Throughout this document, values are a machine-learned model's estimates of what the named functional would produce, not calculations or measurements. Some random noise has been added.

Property: work of adhesion (energy per area to part the interface into relaxed surfaces, leaving the impurity where the energy is lower); system: a film of TiN(001) on WSi2(001) with 0.30 ML of hydrogen at the interface (remark: not checked against measurements); estimated DFT-r2SCAN value: about 0.8 J m-2.
For In(101) on Ta-terminated Ta2N(0001) with 8.3 atoms of zirconium per square nanometre trapped beneath the film (remark: this method has passed no lab check, and failed one on pairs that react), the relaxed film-substrate work of separation expected from estimated r2SCAN+rVV10 is about 2.8 J m-2.
Within estimated r2SCAN+rVV10, the relaxed work of separation (impurity left on the energetically preferred surface) for the Ag(111)/NiSi2(111) interface after the addition of a sheet density of 1.0e15 chlorine atoms per cm² (remark: this method has passed no lab check, and failed one on pairs that react) comes to 1.39 J m-2.
The estimated r2SCAN+rVV10 data give the work of separation (relaxed, with the impurity staying on whichever surface gives the lower energy) for Nb(110) in contact with tetragonal zirconia-type HfO2(101) across an interface containing 0.33 ML of hydrogen (remark: this method failed a lab check: a work of adhesion's change between two substrates) as 1.8 J m-2.
The estimated DFT-r2SCAN result for the work of separation of the interface between Fe(110) and BaO-terminated BaTiO3(001) containing chlorine at an areal density of 6.3 nm^-2 (remark: not checked against measurements) is 0.2 J m-2.
Density functional theory with estimated r2SCAN+rVV10 puts the relaxed work of separation for a film of Co(0001) on PdCoO2(01-12) with fluorine at an areal density of 7.3 nm^-2 at the interface (remark: this method has passed no lab check, and failed one on pairs that react) at 0.8 J m-2.
For an overlayer of Y(0001) on ε-TaN-type TaN(10-11) with nitrogen at an areal density of 12.2 nm^-2 at the buried interface (remark: not checked against measurements), the relaxed separation work (lower of the values for leaving the impurity on the film or on the substrate) expected from estimated DFT-r2SCAN is about 1.5 J m-2.
Applied to Tl(0001) bonded to KBr(001) with 0.50 ML of aluminum in between (remark: this method failed a lab check: a work of adhesion's change between two substrates), estimated r2SCAN+rVV10 gives the relaxed work of separation as 0.2 J m-2.
For CuAu(101) on rock salt-type TaN(110) with hydrogen at 8.6 atoms per nm² where the two meet (remark: not checked against measurements), the estimated DFT-r2SCAN separation energy per unit area (after relaxation, impurity kept on the side that minimizes the energy) is 0.8 J m-2.
The relaxed work of separation (impurity left on the energetically preferred surface) that estimated r2SCAN+rVV10 assigns to W(110) bonded to Ta-terminated tungsten carbide-type TaN(0001) with zirconium at a coverage of 1/4 ML in between (remark: this method has passed no lab check, and failed one on pairs that react) is 2.97 J m-2.
Going by estimated DFT-r2SCAN, the interfacial work of separation for the CuZn(110)/rock salt-type TaN(001) stack with aluminum impurities at 1.0e15 cm⁻² between the layers (remark: not checked against measurements) should be 1.8 J m-2.
With estimated r2SCAN+rVV10, the film-substrate work of separation (including relaxation, with the impurity remaining on the surface where it is more stable) for the interface between Ru(0001) and LiTaO3(10-10) containing hydrogen at an areal density of 3.6 nm^-2 (remark: this method failed a lab check: a work of adhesion's change between two substrates) is 1.1 J m-2.
For reference, the estimated r2SCAN+rVV10 relaxed separation energy per unit area for the Ru(0001)/Ta2C(01-12) junction incorporating fluorine at a coverage of 0.29 ML (remark: this method has passed no lab check, and failed one on pairs that react) is 2.71 J m-2.
For the Cu(111)/TaN-terminated ε-TaN-type TaN(11-21) interface after the addition of 11.4 fluorine atoms per square nanometre (remark: this method has passed no lab check, and failed one on pairs that react), the work of adhesion (energy per area to part the interface into relaxed surfaces, leaving the impurity where the energy is lower) at the estimated r2SCAN+rVV10 level of theory is 0.4 J m-2.
